# Output of a DFT surrogate for known or invented materials (not calculations)

crystal & symmetry & case & method & defect formation energy [eV] \\
\hline
CdS2Sr & R3m & neutral Sr vacancy (VSr), Sr-rich & ML-r2SCAN & 7.01 \\